Calculated results with some random noise added

| Compound | Space group | Case | Theory | Result |
|---|---|---|---|---|
| 4H-SiC | P63mc | Be on the Si site next to a P_C substitution | approximate HSE06 | binding energy (positive if they attract) (Fermi level at mid-gap) 1.95 eV |
| silicon | - | germanium on the silicon site paired with a silicon interstitial | approximate HSE06 | binding energy associated with Ge_Si(0) + Si_i(+2) → Ge_Si–Si_i(+2) -0.25 eV |